Surrogate-model predictions

crystal  functional  remark  work of separation [J/m²]
P-4m2 AlInAs2(112) [zincblende (110)] on Ama2 Sr2SnS4(100)  surrogate r2SCAN+rVV10  -  0.6
Mn5Si3-type Y$_{5}$Si$_{3}$(0001) on top of trigonal Pr$_{2}$O$_{2}$Se(0001)  surrogate r2SCAN+rVV10  this method failed a lab check: work of separation  1.6